Surrogate-model predictions

crystal  method  remark  work of separation [J/m²]
Cmcm YGe3(010) on I-42d CuInSe2(101)  estimated r2SCAN+rVV10  this method failed a lab check: work of separation  1.82
film of P63/mcm Sc5Ge3(0001) on P6/mmm ThNi2(0001)  estimated r2SCAN+rVV10  -  3.6
film of Pm-3m TbZn(110) on Fm-3m Al(111)  estimated r2SCAN+rVV10  -  2.03
I4/mmm MoSi2(101) on P63/m Si3N4(10-10)  estimated r2SCAN+rVV10  this method failed a lab check: work of separation  2.47
film of P6/mmm NdGa2(0001) on Fm-3m Na2Te(111)  estimated r2SCAN+rVV10  this method failed a lab check: work of separation  0.69
Cmce BaB2Se6(001) on P-4m2 AlGaAs2(100) [zincblende (110)]  estimated r2SCAN+rVV10  -  0.31
film of Pna21 ZnCl2(110) on Immm Li2PdO2(011)  estimated r2SCAN+rVV10  -  0.61
film of Pnma CaTiO3(010) on Pm-3m LaAlO3(110)  estimated r2SCAN+rVV10  -  1.99